Estimates, from a fitted model

For each compound: ML-estimated transverse velocity [mm/μs]; ML-estimated Debye temperature [kelvins]; ML-estimated thermal conductivity λ [W/(m K)]; ML-estimated modulus of elasticity [GPa]; ML-estimated bulk modulus B [GPa]
AgPPt5 = 1.8 225 31 161 220
Si0.8Ge0.2C1.017B0.015 = 7.0 985 100 418 212
SrV2CuAg2O8 = 2.2 312 1.0 70 76
Ni4Sn5.1Sb6.9 = 2.4 252 25 110 84
SrMn2O5 = 3.4 467 3.5 153 124
In0.1Ga0.9Sb = 2.4 260 10 76 55
LuNi0.9Co0.1Sb = 2.6 312 3.0 151 106
YCuSO = 2.9 351 2.5 119 99